Estimates, from a fitted model

# ML-estimated elastic constant C12 [GPa]; ML-estimated bulk modulus [GPa]
Hg₃BeRbF₆ = 31.4, 38.4
ZrAsNi₂ = 134, 158
BiNaRb₂Cl₆ = 12.2, 19.5
BiVKClO₇ = 19.7, 30.6
Mo3Sb6.01Te0.99 = 74, 112
La3Mn3Al2Ge = 23.3, 59
CoCl₂O₆ = 17.2, 23.1
SnCuO₂ = 61, 70
BaAs = 26.6, 35.8
ScP₂ = 49.4, 97
LaZrMn2In5Rh = 53, 85
WV₄Cr = 166, 215
LiGaCSe2S2 = 9.0, 21.7
InEu₃O₆ = 80, 144
Hf₀.₂₃V₀.₇₇ = 94, 133
Ni₂C = 201, 218
Hg5FeIn3 = 48.8, 59
Ti₀.₉₆Cr₁.₉₂Mo₀.₁₀₈Rh₀.₀₁₂ [Fd3̄m] = 146, 190
Lu₆O [P3̄1m] = 40.9, 66
F₂ = 3.57, 4.01
Co₂Zn₂Ca₃F₁₄ = 57, 77
ZnCsF₃ = 34.0, 43.3
CoAl2S4 = 51, 67
PbSrIF₃ = 26.9, 38.6